Estimated by a model fitted to DFT

Fm-3m Ir(110) on Pm-3m LuPd(110) / ML-r2SCAN+rVV10 / work of separation 4.7 J/m²
monoclinic NbSb2(20-1)/rhombohedral Bi2Te2Se(0001) interface / ML-r2SCAN+rVV10 (remark: this method failed a lab check: work of separation) / work of separation 0.37 J/m²
bct In(101)/rhombohedral InF3(0001) interface / ML-r2SCAN+rVV10 (remark: this method failed a lab check: work of separation) / work of separation 0.62 J/m²
hexagonal Nd(0001)/SiO2(101) [P41212] interface / ML-r2SCAN+rVV10 (remark: this method failed a lab check: work of separation) / work of separation 2.77 J/m²
α-B6O(10-11)/tetragonal BPO4(100) interface / ML-r2SCAN+rVV10 / work of separation 1.67 J/m²
pyrochlore Bi2Ir2O7(100)/cubic MgTe2(100) interface / ML-r2SCAN+rVV10 (remark: this method failed a lab check: work of separation) / work of separation 0.86 J/m²
orthorhombic NiSi(011)/monoclinic Ba3P14(010) interface / ML-r2SCAN+rVV10 (remark: this method failed a lab check: work of separation) / work of separation 1.04 J/m²
orthorhombic PtGe(011)/rhombohedral SrZrN2(10-14) interface / ML-r2SCAN+rVV10 (remark: this method failed a lab check: work of separation) / work of separation 1.41 J/m²
Pnma GeSe(100) on R-3m Th3N4(0001) / ML-r2SCAN+rVV10 / work of separation 0.69 J/m²
tetragonal ZnSiAs2(100)/B1 LiH(100) interface / ML-r2SCAN+rVV10 / work of separation 0.26 J/m²
A15 W(110)/cubic Cs2SnCl6(100) interface / ML-r2SCAN+rVV10 (remark: this method failed a lab check: work of separation) / work of separation 0.54 J/m²
cubic LaZn(100)/tetragonal HgCdTe2(100) [zincblende (110)] interface / ML-r2SCAN+rVV10 (remark: this method failed a lab check: work of separation) / work of separation 2.11 J/m²
cubic Ta3Al2C(110)/body-centered cubic Nb(110) interface / ML-r2SCAN+rVV10 / work of separation 4.03 J/m²
rhombohedral Ni3S2(10-11)/monoclinic As2Te3(100) interface / ML-r2SCAN+rVV10 (remark: this method failed a lab check: work of separation) / work of separation 0.5 J/m²
413 MAX phase AlTi4N3(0001)/orthorhombic CaSO4(001) interface / ML-r2SCAN+rVV10 (remark: this method failed a lab check: work of separation) / work of separation 0.83 J/m²
CsCl-type TbMg(110)/triclinic CaGe2O5(10-1) interface / ML-r2SCAN+rVV10 (remark: this method failed a lab check: work of separation) / work of separation 3.48 J/m²
Cmcm TaB(010) on Fm-3m LaH2(110) / ML-r2SCAN+rVV10 / work of separation 2 J/m²
tetragonal WSi2(101)/trigonal SrSb2O6(11-20) interface / ML-r2SCAN+rVV10 (remark: this method failed a lab check: work of separation) / work of separation 2.51 J/m²
cubic TiC(100)/orthorhombic Nb2B3(010) interface / ML-r2SCAN+rVV10 / work of separation 3.42 J/m²
Ir(001) on Ta2C(01−11) (anti-CdI2 structure) / ML-r2SCAN+rVV10 (remark: this method has passed no lab check, and failed one on pairs that react) / work of separation 5.4 J/m²
tetragonal FePt(001)/hexagonal WS2(0001) interface / ML-r2SCAN+rVV10 (remark: this method failed a lab check: work of separation) / work of separation 1.61 J/m²
hexagonal TaB2(0001)/hexagonal Mg(0001) interface / ML-r2SCAN+rVV10 / work of separation 3.42 J/m²
Fm-3m ScAs(100) on Fm-3m PbSe(100) / ML-r2SCAN+rVV10 (remark: this method failed a lab check: work of separation) / work of separation 0.52 J/m²
tetragonal La2O2Te(103)/rhombohedral RbTmS2(10-14) interface / ML-r2SCAN+rVV10 / work of separation 1.09 J/m²